Properties predicted by machine learning for possibly hypothetical materials (not first-principles results)

ML-r2SCAN+rVV10 shifted to the HSE06 gap run on K2TiSe3 (Cmcm) finished: zero-frequency electronic refractive index = 2.5
ML-r2SCAN+rVV10 run on Ag2Hg2SiS5 (P-4) finished: me* in the ab plane = 0.15 m_e
ML-r2SCAN+rVV10 run on NH₄K₅Zn₄Hf₅S₁₇ (I4̄m2) finished: energy offset between the first and second valence bands = 0.00 eV
ML-r2SCAN run on GaCo₄Lu₂Ge₃ (P4̄m2) finished: N(EF) = 0.69 per eV per atom
ML-r2SCAN and r2SCAN+rVV10 run on AlMn₂LiSe₄ (I4̄2m) finished: highest infrared-active longitudinal optical mode frequency = 391 cm-1
ML-r2SCAN run on VAgS₂ (P6₃/mmc) finished: universal anisotropic index = 4
ML-r2SCAN shifted to the HSE06 gap run on MgB₂C₆ (Cmce) finished: refractive index at a wavelength of 589 nm = 3.1
ML-r2SCAN run on TaTh₃As₄ (C2/c) finished: DOS at the Fermi level = 0.52 per eV per atom
ML-r2SCAN+rVV10 run on Fm3̄m Th(110) covered by Fd3̄m YIr₂(110), fit 3 finished: shortest film–substrate distance = 2.7 angstrom
ML-r2SCAN run on NbHf₅ (P6̄2m) finished: rms Fermi velocity ⟨v_F²⟩^(1/2) = 3.3 ×10⁵ m/s
ML-r2SCAN shifted to the HSE06 gap run on LiIO₂F₂ (Cmcm) finished: estimated excess of the optical onset over the energy gap = 0.15 eV
ML-r2SCAN with HSE06 band edges run on CdCu₂GeSe₂S₂ (Fmm2), F atom occupying a Se lattice site, in the growth environment that most promotes this defect (remark: further charges may be stable) finished: ΔEf(q = +1) with the Fermi energy at the VBM = 0.6 eV
ML-r2SCAN run on NiMnGe (P6₃/mmc) finished: volume dependence of the magnetic moment, ∂ln m/∂ln V = 0.7
ML-r2SCAN run on MoNbGaO₇ (Cm) finished: linear birefringence = 0.17
ML-r2SCAN run on Ru6As2B (P-62m) finished: C12 = 200 GPa
ML-r2SCAN run on YLaF₆ (P4₂/m) finished: Debye temperature from the mean phonon frequency = 465 K